Task: estimate the ML-r2SCAN result for orthorhombic Be3ZnTe4 (Pmn2_1, orthorhombic) (remark: without LO-TO splitting).
Answer: highest-frequency Γ mode without LO–TO splitting 502 cm-1

Q: What does ML-r2SCAN+U give for triclinic BiMgO5P (P-1, triclinic) (remark: without LO-TO splitting)?
A: The highest-frequency Γ mode without LO–TO splitting is 1080 cm-1.

Task: estimate the ML-r2SCANh result for monoclinic Ga3InN4 (Cm, monoclinic) (remark: without LO-TO splitting).
Answer: highest-frequency Γ mode without LO–TO splitting 695 cm-1

Q: What does ML-r2SCAN give for tetragonal CuPd (I4/mmm, tetragonal) (remark: without LO-TO splitting)?
A: The highest-frequency Γ mode without LO–TO splitting is 230 cm-1.